Estimates from a network trained on simulations for real and hypothetical materials (not calculations):

With ML-HSE06, we obtain for Ge_i in Ge2ON2 [P-1, #2] (remark: further charges may be stable) a transition level above valence band (0/-1) of 3.46 eV.
Calculations on a-Te16Hf11.3Ti6O66.7 with ML-r2SCAN+rVV10 (remark: a learned potential made the glass) yield a formation energy of -2.37 eV/atom.